Values estimated by a neural network for real and hypothetical materials

CsAu2SnSe4 (C2221) by ML-r2SCAN+rVV10 -> estimated rate of change of the minimum vertical gap with the natural logarithm of volume 1.7 eV
Ba3Tb2O5Br2 (P21) by ML-r2SCAN meta-GGA (remark: 4f levels left out) -> estimated rate of change of the minimum vertical gap with the natural logarithm of volume -0.8 eV
BaMg2V2O8 (R-3m) by ML-r2SCAN meta-GGA -> estimated rate of change of the minimum vertical gap with the natural logarithm of volume -1.0 eV
BaCa2BiN (P4/mmm) by ML-r2SCAN+rVV10 -> estimated rate of change of the minimum vertical gap with the natural logarithm of volume 0.9 eV
Ca2AsO3N (Pnma) by ML-r2SCAN meta-GGA -> estimated rate of change of the minimum vertical gap with the natural logarithm of volume -4.2 eV
CrTiTaO6 (R-3) by ML-r2SCAN meta-GGA -> estimated rate of change of the minimum vertical gap with the natural logarithm of volume 0.7 eV
NiMg2Nb2O8 (P3m1) by ML-r2SCAN meta-GGA -> estimated rate of change of the minimum vertical gap with the natural logarithm of volume 1.9 eV
MgZrNi2Te2 (I-42d) by ML-r2SCAN meta-GGA -> estimated rate of change of the minimum vertical gap with the natural logarithm of volume -0.5 eV
CaNa2ZrF8 (Pmmm) by ML-r2SCAN meta-GGA -> estimated rate of change of the minimum vertical gap with the natural logarithm of volume -1.5 eV
Li2Zr2ZnSb8C2O22 (Cm) by ML-r2SCAN+rVV10 -> estimated rate of change of the minimum vertical gap with the natural logarithm of volume -0.8 eV
SrCd2F6 (P-31m) by ML-r2SCAN+U -> estimated rate of change of the minimum vertical gap with the natural logarithm of volume -1.2 eV
AgWVO6 (P-31c) by ML-r2SCAN meta-GGA -> estimated rate of change of the minimum vertical gap with the natural logarithm of volume 2.9 eV
C5H9N2AgO6 (P-1) by ML-r2SCAN+rVV10 -> estimated rate of change of the minimum vertical gap with the natural logarithm of volume 2.0 eV
Ga2S3 (gallium sesquisulfide) (Cc) by ML-r2SCAN+rVV10 -> estimated rate of change of the minimum vertical gap with the natural logarithm of volume -2.2 eV
K3SrV4MoO12 (P-3m1) by ML-r2SCAN+U -> estimated rate of change of the minimum vertical gap with the natural logarithm of volume 1.5 eV
AlTaWO7 (Amm2) by ML-r2SCAN+rVV10 -> estimated rate of change of the minimum vertical gap with the natural logarithm of volume 0.8 eV
ZnCd4Te5 (R3m) by ML-r2SCAN+rVV10 -> estimated rate of change of the minimum vertical gap with the natural logarithm of volume -3.0 eV
NiTeO4 (C2/m) by ML-r2SCAN+U -> estimated rate of change of the minimum vertical gap with the natural logarithm of volume -0.1 eV
ordered Al0.6Ga0.4F3 (P-1) by ML-r2SCAN meta-GGA -> estimated rate of change of the minimum vertical gap with the natural logarithm of volume -5.0 eV
Ba3TeSe2 (Immm) by ML-r2SCAN+rVV10 -> estimated rate of change of the minimum vertical gap with the natural logarithm of volume 1.9 eV
Er2Zr2O5Se2 (I4/mmm) by ML-r2SCAN meta-GGA (remark: 4f levels left out) -> estimated rate of change of the minimum vertical gap with the natural logarithm of volume 1.5 eV
Ba3CaTe4 (Cmmm) by ML-r2SCAN+rVV10 -> estimated rate of change of the minimum vertical gap with the natural logarithm of volume 2.2 eV
Co2Mn3Fe(VO4)6 (P1) by ML-r2SCAN+U -> estimated rate of change of the minimum vertical gap with the natural logarithm of volume 0.9 eV
Si8H12HgPt2S2 (C2/c) by ML-r2SCAN+rVV10 -> estimated rate of change of the minimum vertical gap with the natural logarithm of volume 1.2 eV
Ca3Sc2Ge3O12 (Cc) by ML-r2SCAN meta-GGA -> estimated rate of change of the minimum vertical gap with the natural logarithm of volume -4.8 eV
LuSc2GaAg2O7 (P-3m1) by ML-r2SCAN meta-GGA -> estimated rate of change of the minimum vertical gap with the natural logarithm of volume -2.8 eV
Mg8CoCuSe10 (P21/c) by ML-r2SCAN+rVV10 -> estimated rate of change of the minimum vertical gap with the natural logarithm of volume 0.9 eV
Ca4HfO6 (R-3c) by ML-r2SCAN meta-GGA -> estimated rate of change of the minimum vertical gap with the natural logarithm of volume -0.8 eV
ZrMn2Si4O12 (C2) by ML-r2SCAN+U -> estimated rate of change of the minimum vertical gap with the natural logarithm of volume 3.7 eV
BaK2ZrSe4 (I222) by ML-r2SCAN+rVV10 -> estimated rate of change of the minimum vertical gap with the natural logarithm of volume 1.5 eV
BiNi2AlO6 (Pca21) by ML-r2SCAN+U -> estimated rate of change of the minimum vertical gap with the natural logarithm of volume -0.7 eV